Estimates for ideal, clean interfaces

Q: What does ML-r2SCAN+rVV10 give for Sm(0001) [P6₃/mmc] grown on BaSiO₃(001) [P2₁2₁2₁] (remark: this method failed a lab check: work of separation)?
A: The work of separation is 0.94 J/m².

Q: What does ML-r2SCAN+rVV10 give for NbC(100) [Fm-3m] grown on Ir(111) [Fm-3m]?
A: The work of separation is 3.83 J/m².

Task: estimate the ML-r2SCAN+rVV10 result for Pnma IrSi(101) on Cmcm YSi(001).
Answer: work of separation 2.55 J/m²

Task: estimate the ML-r2SCAN+rVV10 result for ScRh₃(110) [Pm-3m] grown on Pd(110) [Fm-3m].
Answer: work of separation 4.9 J/m²

Q: What does ML-r2SCAN+rVV10 give for Pmmn Cu3Ge(100) on Cmcm TaB(010)?
A: The work of separation is 3.91 J/m².

Task: estimate the ML-r2SCAN+rVV10 result for Co₂FeAl(110) [Fm-3m] grown on MoN(11-20) [P6₃mc].
Answer: work of separation 3.29 J/m²

Q: What does ML-r2SCAN+rVV10 give for Bi₂Ir₂O₇(100) [Fd-3m] grown on Po(100) [Pm-3m]?
A: The work of separation is 0.74 J/m².

Q: What does ML-r2SCAN+rVV10 give for ZrRu(110) [Pm-3m] grown on PaN(100) [Fm-3m]?
A: The work of separation is 2.82 J/m².

Task: estimate the ML-r2SCAN+rVV10 result for Cmcm HfSi2(001) on Pnma PbCl2(001) (remark: this method failed a lab check: work of separation).
Answer: work of separation 0.92 J/m²

Q: What does ML-r2SCAN+rVV10 give for Pa-3 PdAs2(111) on F-43m ZnTe(111)A (remark: this method failed a lab check: work of separation)?
A: The work of separation is 1.07 J/m².

Task: estimate the ML-r2SCAN+rVV10 result for ZnF₂(101) [P4₂/mnm] grown on Mg₂PN₃(100) [Cmc2₁].
Answer: work of separation 2.09 J/m²

Q: What does ML-r2SCAN+rVV10 give for NiAl(110) [Pm-3m] grown on LaS(100) [Fm-3m]?
A: The work of separation is 1.86 J/m².

Task: estimate the ML-r2SCAN+rVV10 result for Sn(100) [I4₁/amd] grown on Ni₃B(010) [Pnma].
Answer: work of separation 3.51 J/m²

Q: What does ML-r2SCAN+rVV10 give for I4/m Hf5Te4(110) on P42/mnm V8N(110)?
A: The work of separation is 2.35 J/m².

Task: estimate the ML-r2SCAN+rVV10 result for Ta₄N₅(001) [I4/m] grown on AlF₃(01-12) [R-3c] (remark: this method failed a lab check: work of separation).
Answer: work of separation 1.04 J/m²

Task: estimate the ML-r2SCAN+rVV10 result for LuRh₂(100) [Fd-3m] grown on Nb₅N₆(10-10) [P6₃/mcm].
Answer: work of separation 4.19 J/m²

Q: What does ML-r2SCAN+rVV10 give for Sb(0001) [R-3m] grown on Zr(0001) [P6₃/mmc]?
A: The work of separation is 1.8 J/m².